Students should remember that RbTbHfCdSe5 has an ML-estimated band-gap energy of 1.70 electron-volts.
Mn2.8Ga0.8H0.2 (RT): ML-estimated formation enthalpy = -0.15 eV/atom
Panel (b): TiSiO4, room-temperature ML-estimated elastic constant C12 129 GPa.
"Li3Cu2TaO6 [C2/m]","ML-estimated Debye temperature","350 K"